A fitted model's guesses for known or invented materials (not calculations)

1. monoclinic Co8Si12Sb3Rh (Cm, no. 8): ML-r2SCAN elastic shear modulus 77 GPa
2. tetragonal AgHgZnInS4 (I-4, no. 82), neutral Ag vacancy (VAg), Ag-rich: ML-r2SCAN+rVV10 defect formation energy 1.1 eV
3. Sc4Au2ZnGa (R-3m): ML-r2SCAN elastic shear modulus 41 GPa
4. non-crystalline Zn0.23Te0.6Se0.17: ML-r2SCAN+rVV10 (remark: a learned potential made the glass) Young's modulus of elasticity 23 GPa
5. amorphous Ta53Si37Y10 oxide: ML-HSE06 (remark: a learned potential made the glass) predicted energy gap including band tails 4.9 eV
6. non-crystalline Al0.39Zr0.31Hf0.3O1.805: ML-r2SCAN (remark: a learned potential made the glass) zero-frequency dielectric constant 17
7. monoclinic NiSbSe4 (P2/m, no. 10): ML-HSE06+D3 predicted electronic band gap 0.0 eV
8. orthorhombic strontium stannate (Pnma, no. 62), one tin and one strontium atom with their lattice sites swapped, charge: 0: ML-r2SCAN total energy change on exchanging the positions of two nearby atoms 4.4 eV
9. orthorhombic Ca-Cu-Ir compound CaCuIr (Imma, no. 74): ML-r2SCAN bulk modulus B_0 126 GPa
10. monoclinic lithium tungsten indium phosphide LiWIn26P26 (Cm, no. 8): ML-r2SCAN heat of formation -0.3 eV atom⁻¹
11. Fd-3m CoCr2O4 (100) on C2/m Ni3Sn4 (001): ML-r2SCAN+rVV10 (remark: this method failed a lab check) work of interfacial separation 1.8 J/m2
12. non-crystalline SiAlSrOxNy (Si:Al:Sr = 36:33:31, O:N = 44:56): ML-r2SCAN+rVV10 (remark: a learned potential made the glass) Young's modulus of elasticity 116 GPa
13. Fm-3m PaN(100) on F-43m BN(100): ML-r2SCAN+rVV10 (remark: this method failed a lab check) work of interfacial separation 3.6 J/m2
14. cubic americium platinum oxide Am4Pt3O12 (I-43d, no. 220), Sn-on-Am substitution (SnAm): ML-HSE06 (remark: further charges may be stable) charge-state transition level (+/0) referenced to the VBM 1.1 eV
15. non-crystalline As0.53Te0.47: ML-r2SCAN+D3 (remark: a learned potential made the glass) ΔE_form 0.1 eV atom⁻¹
16. R-3m Bi2Te2Se (0001) deposited on P63mc ZnO (11-20), fit 2: ML-r2SCAN+rVV10 with HSE06 band edges valence band discontinuity ΔE_v (positive if higher in Bi2Te2Se) 1.1 eV